Estimated by a model fitted to DFT

[ML-predicted r²SCAN+rVV10] I41md NbAs(101) on Fm-3m ZrC(100): interface separation energy = 2.17 J m⁻²